Task: estimate the ML-r2SCAN+rVV10 result for amorphous Al2O3-P2O5-CaO (molar ratio 54.2:15.3:30.5) (remark: a learned potential made the glass).
Answer: formation energy -3.1 eV/atom

Task: estimate the ML-r2SCAN, quasi-harmonic to first order result for CaAuGa [Imm2, #44].
Answer: average linear CTE at room temperature (r2SCAN) 16 10⁻⁶/K

Task: estimate the ML-DFT-r2SCAN result for the interchange of one Ga atom and one Zn atom in Ag2ZnGaF7 [Imma, #74] (charge: 0).
Answer: energy required to interchange two atoms on nearby lattice sites 0.2 eV

Q: What does ML-DD-RSH-CAM with spin-orbit coupling give for Cu2B2SeS3 [C2, #5]?
A: The predicted electronic band gap is 2.8 eV.

Task: estimate the ML-DFT-r2SCAN result for Sr2Ag4Zn3 [Fmmm].
Answer: shear modulus 20 GPa

Q: What does ML-DFT-r2SCAN give for amorphous La59Sb41 oxynitride with 33% N (remark: a learned potential made the glass)?
A: The formation energy is -2.2 eV/atom.

Q: What does ML-DFT-r2SCAN give for AuIn2 on BAs(001)?
A: The interfacial energy is 0.7 J/m2.

Task: estimate the ML-r2SCAN+rVV10 with HSE06 band edges result for KBr(110) covered by Tl(0001).
Answer: barrier height Φ_Bn 2.1 eV

Q: What does ML-DFT-r2SCAN give for the (103) face of BaSr2V3BiO12 [I4/mmm, #139]?
A: The surface energy σ is 0.7 J/m2.

Task: estimate the ML-r2SCAN+rVV10 result for Fr2KSbBr6 [Fm-3m, #225].
Answer: electron effective mass 0.6 mₑ

Task: estimate the ML-DFT-r2SCAN result for the (11-1) surface of WZr5C4 [C2/m].
Answer: E_vac − E_F 3.2 eV

Task: estimate the ML-r2SCAN+U result for Ca3Mn2WSe9 [P2_1/c, #14].
Answer: shear modulus 20 GPa

Q: What does ML-r2SCAN+rVV10 give for a film of LiF(100) on Pd2Si(11-21) (remark: this method failed a lab check)?
A: The W_sep is 0.5 J/m2.

Task: estimate the ML-r2SCAN+rVV10 with HSE06 band edges result for an YI3(0001)/Ca3SnO(100) heterostructure.
Answer: VBO (YI3 relative to Ca3SnO) -3.4 eV

Q: What does ML-DFT-r2SCAN give for FeNb3Ga4 [Pmn2_1, #31]?
A: The free-carrier plasma frequency is 2.0 eV.

Task: estimate the ML-r2SCAN+rVV10 result for amorphous As63Sb20Ge17 (remark: a learned potential made the glass).
Answer: material density 5.3 g/cc

Task: estimate the ML-DFT-r2SCAN result for Nb24Zr32C39 [R-3m, #166].
Answer: enthalpy of formation -0.8 eV/atom

Task: estimate the ML-r2SCAN with hybrid band edges result for an a-B0.7Y0.3O0.91N0.39/4H-SiC stack (remark: a learned potential made the glass; this method failed a lab check).
Answer: CBO (B0.7Y0.3O0.91N0.39 relative to 4H-SiC) 1.7 eV

Task: estimate the ML-DFT-r2SCAN result for the (1-10) face of Mg9S8Cl14 [P-1, #2].
Answer: ionisation energy 6.1 eV

Task: estimate the ML-DFT-HSE06 result for a neutral O vacancy in YZrSbO6 [P312, #149] (under oxygen-rich conditions).
Answer: formation energy E_f 4.0 eV

Q: What does an ML model of a dielectric-dependent hybrid + SOC give for the KTaO3/BaSnO3 heterojunction, (001) orientation, at the in-plane lattice constant of Sr0.5Pb0.5Zr0.5Ti0.5O3 (remark: this method failed a lab check)?
A: The CBO (BaSnO3 relative to KTaO3) is -0.6 eV.

Task: estimate the ML-r2SCAN with HSE06 band edges result for a Sr vacancy in Sr3PtTe4 [Pmma, #51] (remark: further charges may be stable).
Answer: transition level ε(+1/0) measured from the VBM 0.1 eV

Q: What does ML-DFT-r2SCAN give for Ca2Fe2IrSi [P4mm, #99]?
A: The shear modulus is 35 GPa.

Task: estimate the ML-DFT-r2SCAN result for In4GaTe5 [P4/m].
Answer: enthalpy of formation -0.3 eV/atom